Estimated by a model fitted to DFT

Ta$_2$Si (101)/YMg (100) interface by ML-r2SCAN+rVV10 -> interfacial work of separation 3 J/m2
WSi$_2$ (110)/La$_3$TaO$_7$ (110) interface by ML-r2SCAN+rVV10 (remark: this method failed a lab check: work of separation) -> interfacial work of separation 1.4 J/m2
LaCuO$_2$ (11-20)/GaS (0001) interface by ML-r2SCAN+rVV10 -> interfacial work of separation 0.3 J/m2
K (110)/ZrB$_{12}$ (110) interface by ML-r2SCAN+rVV10 -> interfacial work of separation 1.5 J/m2
Cr$_3$C$_2$ (100)/tetragonal BaTiO$_3$ (100) interface by ML-r2SCAN+rVV10 (remark: this method failed a lab check: work of separation) -> interfacial work of separation 3.1 J/m2
Cu3Au(111) on TiB(210) (FeB structure) by ML-r2SCAN+rVV10 (remark: this method has passed no lab check, and failed one on pairs that react) -> interfacial work of separation 3.5 J/m2
Ce(111) on HfGeO4(001) (scheelite structure) by ML-r2SCAN+rVV10 (remark: this method failed a lab check: a work of adhesion's change between two substrates) -> interfacial work of separation 2.8 J/m2
Al (111)/OsP$_2$ (101) interface by ML-r2SCAN+rVV10 (remark: this method failed a lab check: work of separation) -> interfacial work of separation 2.4 J/m2
TaB$_2$ (10-12)/Zr$_3$AlN (001) interface by ML-r2SCAN+rVV10 -> interfacial work of separation 3.7 J/m2
ScGe (010)/Zr$_3$Si (100) interface by ML-r2SCAN+rVV10 -> interfacial work of separation 2.7 J/m2
MgGeP$_2$ (001)/MgMoN$_2$ (10-12) interface by ML-r2SCAN+rVV10 -> interfacial work of separation 2 J/m2
ScPd$_3$ (100)/Cu$_2$CdSiTe$_4$ (001) interface by ML-r2SCAN+rVV10 (remark: this method failed a lab check: work of separation) -> interfacial work of separation 1.6 J/m2
film of TiAl (101) on MgTiO$_3$ (0001) (ilmenite type) by ML-r2SCAN+rVV10 (remark: this method failed a lab check: a work of adhesion's change between two substrates) -> interfacial work of separation 1.7 J/m2
Sn (110)/TaSb$_2$ (001) interface by ML-r2SCAN+rVV10 -> interfacial work of separation 2.1 J/m2
PtIn$_2$ (111)/ZrB$_{12}$ (111) interface by ML-r2SCAN+rVV10 -> interfacial work of separation 2.1 J/m2
P63/mmc MnSb(10-10) on I-4 Zr3Te(110) by ML-r2SCAN+rVV10 -> interfacial work of separation 2.9 J/m2
NaI (110)/La$_2$Zr$_2$O$_7$ (110) interface by ML-r2SCAN+rVV10 -> interfacial work of separation 0.4 J/m2
CuTe (001)/HfSiS (001) interface by ML-r2SCAN+rVV10 -> interfacial work of separation 0.3 J/m2
V$_2$GaC (0001)/hexagonal Si$_3$N$_4$ (10-10) interface by ML-r2SCAN+rVV10 (remark: this method failed a lab check: work of separation) -> interfacial work of separation 4.1 J/m2
Ag$_2$F (01-11)/Sn (100) interface by ML-r2SCAN+rVV10 -> interfacial work of separation 1.2 J/m2
P4/mmm NbIr(110) on C2/m CoGe(001) by ML-r2SCAN+rVV10 -> interfacial work of separation 4.5 J/m2
P4/mcc NbTe4(110) on Pm-3m TiIr3(110) by ML-r2SCAN+rVV10 -> interfacial work of separation 2.3 J/m2
RbI (100)/BaF$_2$ (111) interface by ML-r2SCAN+rVV10 -> interfacial work of separation 0.2 J/m2
Mg (0001)/AlInAs$_2$ (100) [zincblende (110)] interface by ML-r2SCAN+rVV10 (remark: this method failed a lab check: work of separation) -> interfacial work of separation 1 J/m2